# Neural-network predictions for real and hypothetical materials

Compound; Symmetry; System; Theory; Result
NaOsF7; C2/m; -; ML-r2SCAN+rVV10; ΔHf -2.2 eV atom⁻¹
Cd (0001) on a HfSiO4 (100) substrate; -; -; ML-r2SCAN+rVV10 with HSE06 band edges; electron Schottky barrier 2.0 eV
Co3Ru4Al; Im-3m; -; ML-r2SCAN; direction-averaged coefficient of linear thermal expansion (CLTE) at 300 K 9 ×10⁻⁶ K⁻¹
GeBi; P4/nmm; -; ML-r2SCAN+rVV10; Drude plasma energy ħΩ_p 6.5 eV
FeAlGe; P42/mmc; (210) surface; ML-RPBE; *CO adsorption energy ΔE from RPBE -1.4 eV
Na2Mg3Ni3Be4Sc2Se14; Pm; -; ML-HSEsol; ΔHf -1.1 eV atom⁻¹
Mg3AsN; Pm-3m; neutral N vacancy, N-rich; ML-r2SCAN; energy of formation 4.3 eV
As23Se36Si29Te12 glass; -; -; an ML model of a learned potential; specific mass 3.6 g cm⁻³